Estimated by a model fitted to DFT

cubic lithium antimonide (110) with a rhombohedral nickel carbide (10-14) overlayer was studied in ML-predicted r2SCAN+rVV10 (remark: this method failed a lab check: work of separation), where its work of separation equals 2.3 J/m².

P63/mmc Zn(0001) on Pm-3m HoHg(100) was studied in ML-predicted r2SCAN+rVV10, where its work of separation equals 2.2 J/m².

tetragonal AlInAs2(100) [zincblende (110)] with an antifluorite sodium telluride (110) overlayer was studied in ML-predicted r2SCAN+rVV10, where its work of separation equals 0.5 J/m².

P4/mmm MnPt(110) on Fm-3m ZrN(100) was studied in ML-predicted r2SCAN+rVV10, where its work of separation equals 2.3 J/m².